At the ML-r²SCAN level, Zr6GeTe2 (P-62m) shows a localised surface plasmon Q factor (−ε1/ε2) for 633 nm light of 0.20.

At the ML-r2SCAN+rVV10 level, MnAu2Bi8 (C2/m, monoclinic) shows a localised surface plasmon Q factor (−ε1/ε2) for 633 nm light of 0.45.

According to ML-r²SCAN, Nb6Se5Te (C2/m, monoclinic) has a localised surface plasmon Q factor (−ε1/ε2) for 633 nm light of 0.02.

According to ML-r²SCAN, MgPd12Bi3 (P4/mmm, tetragonal) has a localised surface plasmon Q factor (−ε1/ε2) for 633 nm light of 0.14.

According to ML-r²SCAN, Mg2Ni3Pt (R-3m, rhombohedral) has a localised surface plasmon Q factor (−ε1/ε2) for 633 nm light of 0.61.

According to ML-r²SCAN, Mg3Sb2Ga (Immm, orthorhombic) has a localised surface plasmon Q factor (−ε1/ε2) for 633 nm light of 0.03.

According to ML-r²SCAN, Y2PdAgCu4 (P4/mmm) has a localised surface plasmon Q factor (−ε1/ε2) for 633 nm light of 0.32.

At the ML-r2SCAN+rVV10 level, ZnAs3Rh6 (Amm2, orthorhombic) shows a localised surface plasmon Q factor (−ε1/ε2) for 633 nm light of 0.00.

According to ML-r²SCAN, Y2Rh3PdGa4 (P-4m2, tetragonal) has a localised surface plasmon Q factor (−ε1/ε2) for 633 nm light of 0.31.

At the ML-r²SCAN level, Ni3Pd2P (R-3m, rhombohedral) shows a localised surface plasmon Q factor (−ε1/ε2) for 633 nm light of 0.32.

At the ML-r²SCAN level, Sr4Fe2Co3 (C2/m, monoclinic) shows a localised surface plasmon Q factor (−ε1/ε2) for 633 nm light of 0.15.

According to ML-r²SCAN, Ca2Sn2ON3 (R-3m, rhombohedral) has a localised surface plasmon Q factor (−ε1/ε2) for 633 nm light of 0.00.

According to ML-r²SCAN, Ba2Sr2VInAg8Ge6 (R3, rhombohedral) has a localised surface plasmon Q factor (−ε1/ε2) for 633 nm light of 0.03.

According to ML-r²SCAN, Mn4Al (Fd-3m, cubic) has a localised surface plasmon Q factor (−ε1/ε2) for 633 nm light of 0.05.

According to ML-r²SCAN, YbRu2Al10 (Cmcm, orthorhombic) has a localised surface plasmon Q factor (−ε1/ε2) for 633 nm light of 0.00.

According to ML-r²SCAN, La2CoIr3Ge4 (P-4m2, tetragonal) has a localised surface plasmon Q factor (−ε1/ε2) for 633 nm light of 0.14.

At the ML-r²SCAN level, SrCu2GaSn (P3m1, trigonal) shows a localised surface plasmon Q factor (−ε1/ε2) for 633 nm light of 0.38.

At the ML-r²SCAN level, V2CS (P63/mmc) shows a localised surface plasmon Q factor (−ε1/ε2) for 633 nm light of 0.32.

At the ML-r²SCAN level, ScPd2InCr2 (P-3m1, trigonal) shows a localised surface plasmon Q factor (−ε1/ε2) for 633 nm light of 0.12.

At the ML-r²SCAN level, Rh2PtMg3 (P4/mmm) shows a localised surface plasmon Q factor (−ε1/ε2) for 633 nm light of 0.59.

At the ML-r²SCAN level, ordered Zr0.5Ti1.5Pd (P4mm, tetragonal) shows a localised surface plasmon Q factor (−ε1/ε2) for 633 nm light of 0.24.

At the ML-r²SCAN level, Pd2Zn3Fe (P6/mmm, hexagonal) shows a localised surface plasmon Q factor (−ε1/ε2) for 633 nm light of 0.43.

According to ML-r²SCAN, Hf6NiTe2 (P-62m) has a localised surface plasmon Q factor (−ε1/ε2) for 633 nm light of 0.02.

According to ML-r²SCAN, La2Pd4Ga5 (Fmmm, orthorhombic) has a localised surface plasmon Q factor (−ε1/ε2) for 633 nm light of 0.18.

According to ML-r²SCAN, Zr3Mo2Pd (P4/mmm) has a localised surface plasmon Q factor (−ε1/ε2) for 633 nm light of 0.26.

According to ML-r²SCAN, Cr (P6/mmm) has a localised surface plasmon Q factor (−ε1/ε2) for 633 nm light of 0.01.

According to ML-r²SCAN, Sr3MgAl8 (R3m, rhombohedral) has a localised surface plasmon Q factor (−ε1/ε2) for 633 nm light of 0.49.

At the ML-r²SCAN level, Ta8ZnRu9C4 (Pmmn) shows a localised surface plasmon Q factor (−ε1/ε2) for 633 nm light of 0.00.

According to ML-r2SCAN+rVV10, Ba3Ni (Cmcm) has a localised surface plasmon Q factor (−ε1/ε2) for 633 nm light of 0.27.

At the ML-r²SCAN level, Na8S (I4/mmm, tetragonal) shows a localised surface plasmon Q factor (−ε1/ε2) for 633 nm light of 3.42.

At the ML-r²SCAN level, Ti2NiC (P63/mmc) shows a localised surface plasmon Q factor (−ε1/ε2) for 633 nm light of 0.00.

At the ML-r²SCAN level, Zr7Re5BWAu2 (R-3) shows a localised surface plasmon Q factor (−ε1/ε2) for 633 nm light of 0.02.